Compound	Symmetry	System	Functional	Remark	Result
AgCdAlS3(001) slab	C222, No. 21	-	ML-DFT (r2SCAN)	-	ionization potential 5.80 eV
KScSe2	P63/mmc	at 300 K	ML-DFT (r2SCAN)	-	isotopically pure lattice thermal conductivity 4.1 W/(m K)
Pb on AlGaN2(0001)	-	-	ML-r²SCAN with HSE06 band edges	this method failed a lab check	n-type SBH 1.52 eV
Os(0001) on TiSi-ended Ti5Si3(0001) (Mn5Si3 structure)	-	-	ML-r²SCAN+rVV10	this method failed a lab check	W_sep 4.66 J/m²
LiCoV4O8(100) slab	F-43m, No. 216	-	ML-DFT (r2SCAN)	-	γ_surf 1.29 J/m²
KTl3S2	C2/m, No. 12	-	ML-r²SCAN+rVV10	-	hole effective mass mh* 0.94 m_e
Ti4Ge2CO	P-3m1	-	ML-DFT (r2SCAN)	-	Drude plasma frequency 4.28 eV
Cu2HgGeS4	Pmn21	Al on Ge's site, in the growth that favours it most	ML-r²SCAN with HSE06 band edges	further charges may be stable	energy of defect formation with the Fermi level at the gap centre 0.44 eV
Sr0.5Pb0.5SnO3–LaScO3 heterointerface grown on Sr0.5Pb0.5Zr0.5Ti0.5O3(001)	-	-	an ML model of a dielectric-dependent hybrid + SOC	this method failed a lab check	CBO (second layer relative to the first layer) 2.45 eV
GaSeO4(010) slab	Pc, No. 7	-	ML-DFT (r2SCAN)	-	ionization potential 7.98 eV
MgZnMoO4	Iba2	-	ML-r²SCAN+U+rVV10 and PBEsol+U	-	high-frequency relative permittivity 5.27
Si7GeP2H21	P21/c, No. 14	-	ML-r²SCAN+rVV10	-	compression modulus 8.0 GPa
Si0.71Al0.29O0.443N0.941 glass	-	-	ML-r²SCAN+rVV10	a learned potential made the glass	formation energy -1.69 eV per atom
BiOCl monolayer in contact with TiTe2	-	-	ML-r²SCAN+rVV10 with HSE06 band edges	this method failed a lab check	n-type SBH 0.31 eV
Tm2Ti2O7	Fd-3m, No. 227	Pm_{Tm}, in the growth environment that most promotes this defect	ML-r²SCAN with HSE06 band edges	further charges may be stable	energy of defect formation with the Fermi level at the gap centre 0.22 eV
Ni2PdCu3Ga4	P-4m2, No. 115	-	ML-DFT (r2SCAN)	-	formation energy -0.27 eV per atom
P dissolved in Cu at 550 K	-	-	ML-DFT (r2SCAN)	-	grain-boundary segregation free energy ΔG_seg -0.87 eV
tetragonal CuAlS2(110)/tetragonal Mg2NF(001) heterojunction	-	-	ML-r²SCAN+rVV10 with HSE06 band edges	-	VBO (film relative to the substrate) 0.48 eV
Zr5OsTe3(100) slab	C2/m, No. 12	-	ML-DFT (r2SCAN)	-	work function 3.78 eV
Ti6Rh7Al16	Fm-3m, No. 225	-	ML-DFT (r2SCAN)	-	formation energy -0.79 eV per atom
amorphous Zn48Sb43Mg9 oxide	-	-	ML-DFT (r2SCAN)	a learned potential made the glass	zero-frequency dielectric constant 14.4
SrGa2	P6/mmm	(10-10) surface	ML-DFT (r2SCAN)	-	work function 2.51 eV
KNaAg2Te2	C2/m	-	ML-r²SCAN+rVV10	-	CBM effective mass 0.162 m_e
RuP2Si(111) slab	P42/mnm, No. 136	-	ML-RPBE	-	adsorption energy of atomic carbon at the GGA-RPBE level 2.94 eV